Estimated by a model fitted to DFT

{"compound": "4H-carborundum", "system": "chromium-cobalt pair (Cr_i–Co_i)", "method": "ML-estimated DFT-HSE06", "binding energy of the complex for (Co_i–Cr_i)^{+} from Co_i^{+} + Cr_i^{0} (isolated defects minus complex) [eV]": 1.04}